Machine-learning estimates, not calculations

Q: What does ML-estimated HSE06 hybrid DFT give for C on O's site next to Sc on In's site in bixbyite In2O3 in Ia-3?
A: The Eb (neutral defects, > 0 is attractive) is 0.21 eV.

Task: estimate the estimated HSE06 hybrid DFT result for the Ti_In-Li_In associate in zincblende indium phosphide in F-43m.
Answer: Eb (n-type limit, EF = Ec, > 0 is attractive) 0.35 eV

Q: What does surrogate HSE06 hybrid DFT give for the Zn_Ga-La_Ga associate in zincblende gallium arsenide in F-43m?
A: The Eb ((La_Ga–Zn_Ga)′ from La_Ga^× + Zn_Ga′, > 0 is attractive) is 0.06 eV.

Task: estimate the estimated HSE06 hybrid DFT result for La on Zr's site next to O on Zr's site in monoclinic ZrO2 in P21/c.
Answer: Eb ((La_Zr–O_Zr)^× from La_Zr′ + O_Zr^•, > 0 is attractive) 1.07 eV

Q: What does ML-predicted HSE06 hybrid DFT give for the Mn_i-Re_Ga associate in alpha-gallium nitride?
A: The Eb (EF = Ev + Eg/2, > 0 is attractive) is 0.36 eV.

Task: estimate the ML-estimated HSE06 hybrid DFT result for the Au_Si-Au_Si associate in diamond cubic silicon in Fd-3m.
Answer: Eb ((Au_Si–Au_Si)^• from Au_Si^× + Au_Si^•, > 0 is attractive) 1.45 eV

Task: estimate the estimated HSE06 hybrid DFT result for the O_i-Cr_i associate in sphalerite-type cadmium telluride.
Answer: Eb ((Cr_i–O_i)^• from Cr_i^• + O_i^×, > 0 is attractive) 0.29 eV

Task: estimate the estimated HSE06 hybrid DFT result for the N_i-Sn_Hf associate in monoclinic hafnium oxide.
Answer: Eb (EF = Ev + Eg/2, > 0 is attractive) 0.22 eV

Q: What does ML-HSE06 hybrid DFT give for the Ti_Zn-P_O associate in wurtzite zinc oxide in P6_3mc?
A: The Eb (p-type limit, EF = Ev, > 0 is attractive) is -1.25 eV.

Q: What does surrogate HSE06 hybrid DFT give for S on N's site next to Si on N's site in wurtzite AlN in P63mc?
A: The Eb (neutral defects, > 0 is attractive) is 3.3 eV.

Task: estimate the ML-predicted HSE06 hybrid DFT result for the V_S-Nb_Mo associate in 2H-molybdenum disulfide.
Answer: Eb ((Nb_Mo–V_S)′′ from Nb_Mo′ + V_S′, > 0 is attractive) -0.51 eV

Task: estimate the ML-estimated HSE06 hybrid DFT result for the Nb_Al-Ga_Al associate in α-alumina.
Answer: Eb ((Ga_Al–Nb_Al)′′′ from Ga_Al′′ + Nb_Al′, > 0 is attractive) 0.13 eV